These calculated values have been blurred a little, so none is exact

We ran approximate HSE06 on the S–S complex (S_N–S_N) in gallium nitride and found that its binding energy (positive if they attract) (Fermi level at mid-gap) is -0.38 eV.